Approximate values: calculated results with some random noise added.

Question: For the (F$_{\mathrm{i}}$ + Se$_{\mathrm{Si}}$) complex in diamond cubic elemental silicon, what is the transition level below conduction band (+1/0) in approximate DFT-HSE06? Answer: about -0.26 eV.
For reference, the approximate r²SCAN+rVV10 with HSE06 band edges hole barrier for orthorhombic MgB$_{7}$(001) covered by cubic TiIr$_{3}$(110) (remark: this method failed a lab check: a barrier's change between two metals on one substrate) is about 0.99 eV.
System: the (Va$_{\mathrm{W}}$ + P$_{\mathrm{Se}}$) complex in 2H-tungsten(IV) selenide (P6$_{3}$/mmc) (remark: P_Se–v_W(0) can rearrange into a lower defect; P_Se–v_W can rearrange into a lower defect); functional: approximate DFT-HSE06; binding energy (positive if they attract) (between neutral defects): about 0.80 eV.
Result for the P-on-Si defect in atomic layer 4 (site 3, next to 4 Si atoms) of the Si/amorphous Co$_{0.50}$Si$_{0.50}$ junction, sample 2, approximate HSE06 (VASP, unrelaxed, k points: 4) level, segregation energy from the bulk: about -1.0 eV.
What does approximate DFT-r2SCAN give for the upper bound on the migration barrier (in all three dimensions) of migration of the phosphorus interstitial in polar orthorhombic hafnium(IV) oxide (Pca2$_{1}$, charge state -1)? 2.22 eV.
With approximate r²SCAN+rVV10 with HSE06 band edges, the electron barrier from the lower sheet into the upper for 1L-Mo$_{0.75}$W$_{0.25}$Se$_{2}$/1L-PtSe$_{2}$ is 0.63 eV.
Approximate DFT-r2SCAN puts the segregation energy (from the interior of Si0.75Ge0.25) for interstitial F at the Si$_{0.75}$Ge$_{0.25}$/Si(110) interface (sheet concentration of 1.19×10¹⁴ atoms/cm²) (remark: the alloy is an ordered stand-in) at about -0.1 eV.
For migration of the nitrogen interstitial in bulk 2H-tungsten(IV) sulfide (P6$_{3}$/mmc, charge state -1), approximate DFT-r2SCAN gives the upper bound on the migration barrier (in all three dimensions) as 3.51 eV.
Applied to O in an interfacial interstitial site of the Si-on-Si$_{0.75}$Ge$_{0.25}$(001) heterostructure (sheet concentration of 1.66×10¹⁴ atoms/cm²) (remark: the alloy is an ordered stand-in; a nearly equal site gives another shift), approximate DFT-HSE06 gives the segregation energy (from the interior of Si) as 0.01 eV.
For the shift of the electron barrier for a-Ti$_{0.33}$(Si,Ge)0.67/Si$_{0.5}$Ge$_{0.5}$ contact sample 4 with As incorporated on Ge site 4 (layer 3, neighbouring atoms: 1 Ti, 1 Ge, 3 Si), the approximate r²SCAN (VASP, relaxed) value is -0.27 eV.
According to approximate DFT-r2SCAN, the segregation energy (from the interior of In0.5Al0.5As) for substitutional Mn on the Al or In site at the In$_{0.5}$Al$_{0.5}$As/InP(001) heterointerface (sheet concentration of 1.43×10¹⁴ atoms/cm²) equals about -0.01 eV.
In the case of migration of the arsenic interstitial in hexagonal lanthanum sesquioxide (P$\bar{3}$m1, charge state +3) (remark: The lowest form's or the saddle's largest moves, in the smaller cell and then in HSE06, add up to over 0.8 Å, so HSE06's value is less sure), the migration barrier (within the (0 0 1) plane) from approximate DFT-r2SCAN is about 2.4 eV.
Checked the approximate DFT-r2SCAN lowest energy found relative to the nearest pair (charge +3, 5.91 Å apart) for the (Sn$_{\mathrm{In}}$ + P$_{\mathrm{In}}$) complex in cubic indium monophosphide (F$\bar{4}$3m) and got -0.14 eV.
Checked the approximate DFT-HSE06 binding energy (positive if they attract) (S_O(0) + Si_Zn(+2) → S_O–Si_Zn(+2)) for the (Si$_{\mathrm{Zn}}$ + S$_{\mathrm{O}}$) complex in wurtzite zinc monoxide (P6$_{3}$mc) and got about -0.4 eV.
The upper bound on the migration barrier (in all three dimensions) obtained with approximate DFT-r2SCAN for migration of the chlorine interstitial in tetragonal zirconium(IV) oxide (P4$_{2}$/nmc, charge state +1) (remark: r2SCAN's barrier changed by -1.27 eV from the smaller supercell to the larger, so it may not be converged in the cell's size; With this defect the whole of the smaller supercell can distort from the tetragonal structure, and fall in r2SCAN by 1.2 eV) is 1.9 eV.
With exchange and correlation described by approximate r²SCAN (Ansatz, on a learned potential's structure, coarse mesh), the segregation energy per defect for a (11$\bar{2}$4) grain boundary in ruthenium doped interstitially with carbon at position 2 is about -1.3 eV.
